According to ML-HSE06 + spin-orbit coupling, the InxGa1−xN (x = 0.1875)/InxAl1−xN (x = 0.1875) heterojunction, pseudomorphic on AlN(0001) (remark: this method failed a lab check) has a conduction band offset of In0.1875Al0.8125N with respect to In0.1875Ga0.8125N of 0.81 eV.
According to ML-HSE06 + spin-orbit coupling, Al0.875Ga0.125As/Al0.5Ga0.5As0.9375P0.0625 on GaAs(001) (remark: this method failed a lab check) has a conduction band offset of Al0.5Ga0.5As0.9375P0.0625 with respect to Al0.875Ga0.125As of 0.18 eV.
At the ML-HSE06 + spin-orbit coupling level, In0.4375Ga0.5625As/Al0.25Ga0.75P on In0.1875Al0.8125P(001) (remark: this method failed a lab check) shows a conduction band offset of Al0.25Ga0.75P with respect to In0.4375Ga0.5625As of 0.29 eV.
At the ML-HSE06 + spin-orbit coupling level, the In0.125Al0.875As0.625P0.375/GaAs1−xPx (x = 0.75) heterojunction, pseudomorphic on GaAs(001) (remark: this method failed a lab check) shows a conduction band offset of GaAs0.25P0.75 with respect to In0.125Al0.875As0.625P0.375 of 0.09 eV.
According to ML-HSE06 + spin-orbit coupling, the InP/InxGa1−xAs (x = 0.25) heterojunction, pseudomorphic on In0.5625Al0.4375As(001) (remark: this method failed a lab check) has a conduction band offset of In0.25Ga0.75As with respect to InP of -0.27 eV.
At the ML-HSE06 + spin-orbit coupling level, InAs/InP0.5Sb0.5 on In0.9375Ga0.0625P(001) (remark: this method failed a lab check) shows a conduction band offset of InP0.5Sb0.5 with respect to InAs of 0.55 eV.
According to ML-HSE06 + spin-orbit coupling, the InxAl1−xSb (x = 0.25)/In0.0625Al0.9375As0.25Sb0.75 heterojunction, pseudomorphic on GaSb(001) (remark: this method failed a lab check) has a conduction band offset of In0.0625Al0.9375As0.25Sb0.75 with respect to In0.25Al0.75Sb of -0.11 eV.
According to ML-HSE06 + spin-orbit coupling, the GaAs1−xSbx (x = 0.1875)/Al0.375Ga0.625As0.75Sb0.25 heterojunction, pseudomorphic on GaAs(001) (remark: this method failed a lab check) has a conduction band offset of Al0.375Ga0.625As0.75Sb0.25 with respect to GaAs0.8125Sb0.1875 of 0.33 eV.
According to ML-HSE06 + spin-orbit coupling, In0.5Ga0.5P/In0.0625Ga0.9375As on In0.3125Al0.6875P(001) (remark: this method failed a lab check) has a conduction band offset of In0.0625Ga0.9375As with respect to In0.5Ga0.5P of -0.25 eV.
At the ML-HSE06 + spin-orbit coupling level, the Si1−xGex (x = 0.03125)/Si heterojunction, pseudomorphic on Si0.5Ge0.5(001) (remark: this method failed a lab check) shows a conduction band offset of Si with respect to Si0.96875Ge0.03125 of -0.02 eV.
According to ML-HSE06 + spin-orbit coupling, the MgxZn1−xO (x = 0.25)/Mg0.375Cd0.25Zn0.375O heterojunction, pseudomorphic on Cd0.1875Zn0.8125O(0001) (remark: this method failed a lab check) has a conduction band offset of Mg0.375Cd0.25Zn0.375O with respect to Mg0.25Zn0.75O of -0.40 eV.
At the ML-HSE06 + spin-orbit coupling level, In0.75Al0.25As/In0.125Ga0.875As0.875Sb0.125 on GaAs(001) (remark: this method failed a lab check) shows a conduction band offset of In0.125Ga0.875As0.875Sb0.125 with respect to In0.75Al0.25As of 0.09 eV.
At the ML-HSE06 + spin-orbit coupling level, the InxGa1−xP (x = 0.1875)/Al0.125Ga0.875As0.1875Sb0.8125 heterojunction, pseudomorphic on Ge(110) (remark: this method failed a lab check) shows a conduction band offset of Al0.125Ga0.875As0.1875Sb0.8125 with respect to In0.1875Ga0.8125P of -0.21 eV.
At the ML-HSE06 + spin-orbit coupling level, the InAs/In0.3125Al0.6875As0.75Sb0.25 heterojunction, pseudomorphic on InAs0.5625P0.4375(110) (remark: this method failed a lab check) shows a conduction band offset of In0.3125Al0.6875As0.75Sb0.25 with respect to InAs of 0.82 eV.
At the ML-HSE06 + spin-orbit coupling level, the GaSb/Al0.8125Ga0.1875As0.6875P0.3125 heterojunction, pseudomorphic on AlAs0.4375Sb0.5625(001) (remark: this method failed a lab check) shows a conduction band offset of Al0.8125Ga0.1875As0.6875P0.3125 with respect to GaSb of -0.38 eV.
At the ML-HSE06 + spin-orbit coupling level, the In0.4375Al0.375Ga0.1875As0.9375P0.0625/In0.1875Al0.75Ga0.0625As0.5Sb0.5 heterojunction, pseudomorphic on InP(001) (remark: this method failed a lab check) shows a conduction band offset of In0.1875Al0.75Ga0.0625As0.5Sb0.5 with respect to In0.4375Al0.375Ga0.1875As0.9375P0.0625 of 0.59 eV.
At the ML-HSE06 + spin-orbit coupling level, the InxAl1−xN (x = 0.125)/In0.0625Al0.5Ga0.4375N heterojunction, pseudomorphic on ZnO(0001) (remark: this method failed a lab check) shows a conduction band offset of In0.0625Al0.5Ga0.4375N with respect to In0.125Al0.875N of -0.28 eV.
At the ML-HSE06 + spin-orbit coupling level, the CdTe/CdSe heterojunction, pseudomorphic on CdS0.5Se0.5(001) (remark: this method failed a lab check) shows a conduction band offset of CdSe with respect to CdTe of -0.76 eV.
According to ML-HSE06 + spin-orbit coupling, the In0.125Al0.375Ga0.5N/AlxGa1−xN (x = 0.3125) heterojunction, pseudomorphic on GaN(0001) (remark: this method failed a lab check) has a conduction band offset of Al0.3125Ga0.6875N with respect to In0.125Al0.375Ga0.5N of 0.31 eV.
According to ML-HSE06 + spin-orbit coupling, In0.875Ga0.125As/GaAs on InP(001) (remark: this method failed a lab check) has a conduction band offset of GaAs with respect to In0.875Ga0.125As of 0.37 eV.
According to ML-HSE06 + spin-orbit coupling, the Si1−xGex (x = 0.375)/Si1−xGex (x = 0.3125) heterojunction, pseudomorphic on Si(001) (remark: this method failed a lab check) has a conduction band offset of Si0.6875Ge0.3125 with respect to Si0.625Ge0.375 of -0.02 eV.
According to ML-HSE06 + spin-orbit coupling, In0.1875Al0.8125Sb/AlSb on In0.7Al0.3As(001) (remark: this method failed a lab check) has a conduction band offset of AlSb with respect to In0.1875Al0.8125Sb of 0.02 eV.
According to ML-HSE06 + spin-orbit coupling, Al0.625Ga0.375As0.8125Sb0.1875/In0.3125Ga0.6875As on InP(001) (remark: this method failed a lab check) has a conduction band offset of In0.3125Ga0.6875As with respect to Al0.625Ga0.375As0.8125Sb0.1875 of -0.78 eV.
At the ML-HSE06 + spin-orbit coupling level, the Al0.125Ga0.875P0.625Sb0.375/InP heterojunction, pseudomorphic on InP(001) (remark: this method failed a lab check) shows a conduction band offset of InP with respect to Al0.125Ga0.875P0.625Sb0.375 of -0.31 eV.
According to ML-HSE06 + spin-orbit coupling, the HgxZn1−xSe (x = 0.5)/InxAl1−xAs (x = 0.5) heterojunction, pseudomorphic on AlAs0.4375Sb0.5625(001) (remark: this method failed a lab check) has a conduction band offset of In0.5Al0.5As with respect to Hg0.5Zn0.5Se of 0.79 eV.
At the ML-HSE06 + spin-orbit coupling level, the MgSe/InxGa1−xSb (x = 0.125) heterojunction, pseudomorphic on CdSe0.8125Te0.1875(001) (remark: this method failed a lab check) shows a conduction band offset of In0.125Ga0.875Sb with respect to MgSe of -0.43 eV.
At the ML-HSE06 + spin-orbit coupling level, the ZnS1−xTex (x = 0.875)/CdxMg1−xS (x = 0.5) heterojunction, pseudomorphic on InP(001) (remark: this method failed a lab check) shows a conduction band offset of Cd0.5Mg0.5S with respect to ZnS0.125Te0.875 of -0.71 eV.
At the ML-HSE06 + spin-orbit coupling level, the InAs1−xPx (x = 0.8125)/AlxGa1−xSb (x = 0.9375) heterojunction, pseudomorphic on GaAs(001) (remark: this method failed a lab check) shows a conduction band offset of Al0.9375Ga0.0625Sb with respect to InAs0.1875P0.8125 of 0.25 eV.
According to ML-HSE06 + spin-orbit coupling, the AlAs1−xPx (x = 0.875)/In0.1875Al0.25Ga0.5625P heterojunction, pseudomorphic on AlAs0.5625Sb0.4375(001) (remark: this method failed a lab check) has a conduction band offset of In0.1875Al0.25Ga0.5625P with respect to AlAs0.125P0.875 of 0.26 eV.
According to ML-HSE06 + spin-orbit coupling, the GaAs1−xSbx (x = 0.5)/AlxGa1−xAs (x = 0.875) heterojunction, pseudomorphic on GaAs0.875P0.125(001) (remark: this method failed a lab check) has a conduction band offset of Al0.875Ga0.125As with respect to GaAs0.5Sb0.5 of -0.08 eV.
At the ML-HSE06 + spin-orbit coupling level, the AlxGa1−xN (x = 0.4375)/ZnO heterojunction, pseudomorphic on GaN(0001) (remark: this method failed a lab check) shows a conduction band offset of ZnO with respect to Al0.4375Ga0.5625N of -0.91 eV.
At the ML-HSE06 + spin-orbit coupling level, the InxGa1−xAs (x = 0.4375)/GaAs heterojunction, pseudomorphic on Al0.0625Ga0.9375As(001) (remark: this method failed a lab check) shows a conduction band offset of GaAs with respect to In0.4375Ga0.5625As of 0.34 eV.